Neural-network predictions for possibly hypothetical materials:

- rhombohedral CoTcF₆ (R3̄): ML-r²SCAN+U equivalent Debye temperature for the first phonon frequency moment 570 K
- tetragonal HgPd₄F₁₂ (I4/mmm): ML-r²SCAN equivalent Debye temperature for the first phonon frequency moment 473 K
- trigonal Sr₂CuZnO₂S₂ (P3m1): ML-r²SCAN equivalent Debye temperature for the first phonon frequency moment 422 K
- monoclinic Y₆Ge₄Te₃S₆ (P2/c): ML-r²SCAN+rVV10 equivalent Debye temperature for the first phonon frequency moment 325 K
- orthorhombic yttrium borate (Cmcm): ML-r²SCAN equivalent Debye temperature for the first phonon frequency moment 992 K
- BaAg2GeSe4 (I222): ML-r²SCAN+rVV10 equivalent Debye temperature for the first phonon frequency moment 231 K
- triclinic NaCoRuCl₆ (P1̄): ML-r²SCAN+U+rVV10 equivalent Debye temperature for the first phonon frequency moment 360 K
- NaMgScMoO6 (C2): ML-r²SCAN equivalent Debye temperature for the first phonon frequency moment 711 K
- hexagonal potassium magnesium chloride (P6₃/mmc): ML-r²SCAN+U+rVV10 equivalent Debye temperature for the first phonon frequency moment 312 K
- Sr7Sc2Cu14Te3Se14 (P1): ML-r²SCAN equivalent Debye temperature for the first phonon frequency moment 240 K
- Bi2Ge2O7 (C2/m): ML-r²SCAN equivalent Debye temperature for the first phonon frequency moment 640 K
- tetragonal LaFe₂O₄At (P4/mmm): ML-r²SCAN equivalent Debye temperature for the first phonon frequency moment 534 K
- monoclinic MnTa₂S₆ (C2/m): ML-r²SCAN+rVV10 equivalent Debye temperature for the first phonon frequency moment 464 K
- Cu2HgHf2Se5 (Cm): ML-r²SCAN equivalent Debye temperature for the first phonon frequency moment 247 K
- cubic Sr₂AgBi (Fm3̄m): ML-r²SCAN+rVV10 equivalent Debye temperature for the first phonon frequency moment 144 K
- trigonal Cs₃Rb₄ZnHg₂H₁₃ (P3̄): ML-r²SCAN equivalent Debye temperature for the first phonon frequency moment 945 K